Estimates for ideal, clean interfaces

estimated r2SCAN+rVV10 predicts that a film of rhombohedral Y6WO12(10-11) on cubic SrS(100) has a work of separation of 0.8 J/m^2. estimated r2SCAN+rVV10 predicts that a film of cubic TmAu(100) on cubic CdTe(110) (remark: this method failed a lab check: work of separation) has a work of separation of 1.6 J/m^2. estimated r2SCAN+rVV10 predicts that R-3c Ga2O3(01-12) on R-3 MnTiO3(01-12) has a work of separation of 3 J/m^2. estimated r2SCAN+rVV10 gives a film of cubic Laves phase YNi2(110) on monoclinic Nb2Se(001) a work of separation of 2.5 J/m^2. estimated r2SCAN+rVV10 gives a film of orthorhombic Ir2Si(100) on hexagonal ZnS(10-10) (remark: this method failed a lab check: work of separation) a work of separation of 1.8 J/m^2. estimated r2SCAN+rVV10 predicts that a film of rhombohedral Ti2O3(11-20) on hexagonal NbSe2(0001) has a work of separation of 0.8 J/m^2. estimated r2SCAN+rVV10 predicts that a film of Al(111) on Ni2B(112) (remark: this method has passed no lab check, and failed one on pairs that react) has a work of separation of 4.1 J/m^2. estimated r2SCAN+rVV10 gives a film of cubic InSb(110) on rhombohedral CaCN2(01-12) a work of separation of 0.3 J/m^2.